Output of a DFT surrogate for known or invented materials (not simulated directly)

At the ML-r2SCAN+rVV10 level, Br3H9Si9 [#2] shows a mean sound speed of 1.99 km s⁻¹.